Within ML-r²SCAN+rVV10, a neutral missing Mg atom (V_Mg) in ordered Mg0.5Cd0.5Te in P-4m2 (at the Mg-rich extreme) is found to have a formation energy before relaxation of 4.43 eV.
Within ML-DFT (r2SCAN), Ca2Ir3PtSb4 in Cmmm is found to have a cohesive energy including spin-orbit coupling of 4.45 eV atom⁻¹.
Al3PSe3 in Cm was studied in ML-r²SCAN+rVV10, where its maximum phonon frequency equals 494 cm^-1.
Nb(100) on ScNbO4(010) was studied in ML-r²SCAN+rVV10, where its shortest distance across the interface equals 2.08 angstrom.